Predictions of a model fitted to DFT for real and hypothetical materials (not first-principles results)

With ML-r²SCAN+rVV10, we obtain for Mg<sub>4</sub>Ta<sub>2</sub>O<sub>9</sub>(0001) [P-3c1]/GaAs(111)B [F-43m] (remark: this method failed a lab check) a work of interfacial separation of 1.27 J/m².